Calculated results with some random noise added

compound & system & functional & result \\
\hline
β-Ga2O3 & S on O's site next to S on O's site & approximate HSE06 & binding energy of the pair in charge state 0 0.03 eV \\
germanium & Si_Ge-H_i complex & approximate HSE06 & association energy for Si_Ge(0) + H_i(-1) → Si_Ge–H_i(-1) 0.75 eV \\